Estimated by a model fitted to DFT

We ran estimated HSE06 on the W_Hf-Y_Hf complex in HfO2 (Pca21) and found that its binding energy (positive if they attract) (W_Hf(0) + Y_Hf(-1) → W_Hf–Y_Hf(-1)) is 0.06 eV.